Estimates, from a fitted model

Columns: ML-estimated enthalpy of formation [eV/atom]; ML-estimated θ_D [K]; ML-estimated point of fusion [kelvin]
CaIN, -1.15 201 960
Ni2CuPt, -0.10 338 1500
HfAl0.69Zn2.31, -0.36 329 1400
CoBr3, -0.59 147 500
O7Tm2Zr2, -3.84 513 2500
BiOCl0.28Br0.72, -1.25 177 910
ClPd3, -0.27 223 1200
FeCo4, -0.04 433 1700
K2IrI6, -0.83 106 750
Ga1.33In0.67O3, -2.14 501 2000
Na3InN2 (space group Ia-3), -0.15 384 1100
Pt3Mo, -0.22 314 2000
InClO (space group P4/nmm), -1.70 250 1300
K3Re3Sn2Pb2O18, -1.77 261 1200
MgCu, -0.10 341 1000
Nd3H3PbO5, -2.38 289 1500